Machine-learning estimates, not calculations

[estimated r²SCAN+rVV10] Pd4S(100) on a ZrSi(001) substrate: work of separation = 4.28 J m-2
[estimated r²SCAN+rVV10] ScNi2(111) on an InAs(111)A substrate (remark: this method failed a lab check: work of separation): work of separation = 2.44 J m-2
[estimated r²SCAN+rVV10] Nb(110)/Cu2O(111) (cuprite type) (remark: this method failed a lab check: a work of adhesion's change between two substrates): work of separation = 3.17 J m-2
[estimated r²SCAN+rVV10] Pm-3n V3Sb(110) on R-3m TlErS2(0001) (remark: this method failed a lab check: work of separation): work of separation = 1.92 J m-2
[estimated r²SCAN+rVV10] Y3Ge5(010) on a LiI(100) substrate (remark: this method failed a lab check: work of separation): work of separation = 0.46 J m-2
[estimated r²SCAN+rVV10] HfB2(11-20) on a LaRh(001) substrate: work of separation = 3.27 J m-2
[estimated r²SCAN+rVV10] Zr2Ni(101) on a NbSe3(001) substrate: work of separation = 2.91 J m-2
[estimated r²SCAN+rVV10] NbSi2(0001) on a hexagonal C(0001) substrate: work of separation = 0.39 J m-2
[estimated r²SCAN+rVV10] VB2(10-12) on a CoO(100) substrate (remark: this method failed a lab check: work of separation): work of separation = 2.53 J m-2
[estimated r²SCAN+rVV10] FePt(101) on a SnTe(110) substrate (remark: this method failed a lab check: work of separation): work of separation = 1.5 J m-2
[estimated r²SCAN+rVV10] Fd-3m LaRh2(110) on Fm-3m PtIn2(110): work of separation = 2.49 J m-2
[estimated r²SCAN+rVV10] TiH2(112) on an AuSn4(010) substrate: work of separation = 1.28 J m-2